{"compound": "copper(I) chloride (110)/zinc germanium arsenide (100) interface", "method": "ML-r2SCAN+rVV10 with HSE06 band edges", "VBO (film relative to the substrate) [eV]": -0.61}
{"compound": "Cu2HgSiS4(010)/SrGeTeO6(0001) interface", "method": "ML-r2SCAN+rVV10 with HSE06 band edges", "VBO (film relative to the substrate) [eV]": 0.23}
{"compound": "hexagonal cadmium selenide (0001)A/potassium zinc fluoride (110) interface", "method": "ML-r2SCAN+rVV10 with HSE06 band edges", "VBO (film relative to the substrate) [eV]": 2.91}
{"compound": "terbium oxytelluride (101)/bismuth oxyfluoride (001) interface", "method": "ML-r2SCAN+rVV10 with HSE06 band edges", "remark": "4f levels left out", "VBO (film relative to the substrate) [eV]": 3.84}
{"compound": "lanthanum zirconate (110)/aluminum carbide (0001) interface", "method": "ML-r2SCAN+rVV10 with HSE06 band edges", "VBO (film relative to the substrate) [eV]": -2.79}
{"compound": "silicon carbide (110) (F-43m)/barium fluoride (111) interface", "method": "ML-r2SCAN+rVV10 with HSE06 band edges", "VBO (film relative to the substrate) [eV]": 5.02}
{"compound": "cesium auride (110)/lithium cobalt oxide (10-14) interface", "method": "ML-r2SCAN+rVV10 with HSE06 band edges", "VBO (film relative to the substrate) [eV]": 1.49}
{"compound": "strontium zinc oxide (001)/indium arsenide (111)A interface", "method": "ML-r2SCAN+rVV10 with HSE06 band edges", "VBO (film relative to the substrate) [eV]": -2.51}